| Compound | Space group | Case | Functional | Remark | Result |
|---|---|---|---|---|---|
| BaCa$_{2}$Nb$_{2}$O$_{8}$ | R-3 | (01-15) facet, from the bulk band edges | ML-HSE | - | ionization energy 7.95 eV |
| InSeS | C2 | - | ML-HSE | - | estimated band gap 1.73 eV |
| NaSn3AuSe2S2 | P4mm | - | ML-r²SCAN+rVV10 | - | estimated band gap 0.00 eV |
| CdInGeAs$_{3}$ | C222 | - | ML-r²SCAN | - | bulk modulus 59 GPa |
| ZnSe (110) (F-43m) grown on AlGaAs$_{2}$ (100) (P-4m2) [zincblende (110)], coincidence cell 3 | - | - | ML-r²SCAN+rVV10 | this method failed a lab check | work of separation 1.59 J/m² |
| a-TeO$_{2}$–Al$_{2}$O$_{3}$ (92.5 mol% TeO$_{2}$, 7.5 mol% Al$_{2}$O$_{3}$) | - | - | ML-r²SCAN with HSE06's shift | a learned potential made the glass; this method failed a lab check | estimated Tauc gap 3.63 eV |
| Fd-3m SrPd2(111) on Pnma BeAl2O4(100) | - | - | ML-r²SCAN+rVV10 with HSE06 band edges | this method failed a lab check | electron barrier 3.99 eV |
| NiTi$_{11}$O$_{24}$ | Immm | - | ML-r²SCANh | - | static dielectric constant 143 |
| Ti$_{2}$N (110) (P4$_{2}$/mnm) on LiI (111) (Fm-3m), coincidence cell 2 | - | - | ML-r²SCAN+rVV10 with HSE06 band edges | this method failed a lab check | electron barrier 1.26 eV |
| CaZnO$_{2}$ | I4$_{1}$/amd | (100) facet | ML-r²SCAN | - | ionization energy 4.34 eV |
| Cr4Rh2Ir3 | C2/m | - | ML-r²SCAN | - | phonon-limited resistivity at 300 K 44.8 μΩ cm |
| a-Sb$_{76}$S$_{24}$ (at.%) | - | - | an ML model of a learned potential | - | density 5.45 g/cm³ |
| Y$_{2}$Fe$_{3}$Co$_{5}$Si$_{2}$Pd$_{4}$ | Cmcm | - | ML-r²SCAN | - | mean linear thermal expansion at 300 K 11.5 ppm/K |
| Hf3Sc3Os2 | P4/mmm | (110) surface | ML-r²SCAN | - | work function 3.87 eV |
| AuSO$_{4}$ (gold(II) sulfate) | Pbca | at 300 K | ML-r²SCAN+rVV10 | - | isotopically pure lattice thermal conductivity 2.50 W/(m K) |
| Ba$_{5}$In$_{2}$Sb$_{6}$ | Pbam | temperature: 300 | ML-r²SCAN | - | mean lattice thermal conductivity with one isotope of each element at 300 K by the Boltzmann equation in r2SCAN 1.27 W/(m K) |